Q: What does ML-hybrid DFT (HSE06) give for tetragonal Li$_{2}$CuNiF$_{6}$ (space group I4/mmm)?
A: The estimated bandgap is 4.12 eV.

Task: estimate the ML-hybrid DFT (HSE06) result for C10H17Cl4N3Ce (space group P-1).
Answer: estimated bandgap 2.79 eV

Task: estimate the ML-hybrid DFT (HSE06) result for monoclinic MgMn$_{4}$Nb$_{4}$O$_{16}$ (space group Cc).
Answer: estimated bandgap 2.17 eV

Q: What does ML-hybrid DFT (HSE06) give for rhombohedral Cs$_{3}$(N$_{12}$H$_{12}$)I (space group R$\bar{3}$m)?
A: The estimated bandgap is 5.22 eV.

Q: What does ML-hybrid DFT (HSE06) give for tetragonal Bi$_{3}$O$_{2}$S$_{3}$ (space group I4/mmm)?
A: The estimated bandgap is 0.71 eV.

Q: What does ML-hybrid DFT (HSE06) give for orthorhombic ZnOsF$_{6}$ (space group Fmm2)?
A: The estimated bandgap is 2.42 eV.

Task: estimate the ML-hybrid DFT (HSE06) result for monoclinic Cs$_{2}$Mn$_{3}$Se$_{2}$O$_{9}$ (space group C2).
Answer: estimated bandgap 3.56 eV

Task: estimate the ML-hybrid DFT (HSE06) result for CrAs (space group P4/nmm).
Answer: estimated bandgap 0.00 eV

Q: What does ML-QSGW give for rhombohedral Rb$_{4}$Zr$_{5}$O$_{12}$ (space group R$\bar{3}$)?
A: The estimated bandgap is 7.56 eV.

Q: What does ML-hybrid DFT (HSE06) give for triclinic MgBi$_{6}$O$_{4}$(NbO$_{4}$)$_{4}$ (space group P$\bar{1}$)?
A: The estimated bandgap is 3.79 eV.

Q: What does ML-hybrid DFT (HSE06) give for monoclinic Cs$_{2}$Au(SeO$_{4}$)$_{2}$·4H$_{2}$O (space group P2$_{1}$/c)?
A: The estimated bandgap is 3.07 eV.

Task: estimate the ML-hybrid DFT (HSE06) result for trigonal ThSnCl$_{6}$ (space group P$\bar{3}$1c).
Answer: estimated bandgap 4.13 eV